| compound | symmetry | case | theory | remark | result |
|---|---|---|---|---|---|
| Al2GeMoAu2 | P6322, no. 182 | - | ML-r2SCAN | - | modulus of rigidity 59 GPa |
| NaTlHf7O16 | P1 | - | ML-PBE0 | - | predicted bandgap 4.77 eV |
| Zn3WN4 | Pmn21, no. 31 | Zn_i migration, ion charge: 2, path: the easiest | ML-r2SCAN on a learned potential's paths | - | diffusion barrier 0.25 eV |
| glassy B–In–O–N (29 at.% B, 16.3 at.% In, 28.5 at.% O and 26.3 at.% N) | - | - | ML-r2SCAN | a learned potential made the glass | static dielectric constant 10.9 |